Compound  Theory  Remark  Valence band offset ΔE$_v$ (positive if lower in the second layer) [eV]
interface of Si$_{0.71875}$Ge$_{0.21875}$Sn$_{0.0625}$ with Si on a (001) Al$_{0.375}$Ga$_{0.625}$P substrate  ML-HSE06 + spin-orbit coupling  this method failed a lab check  0.45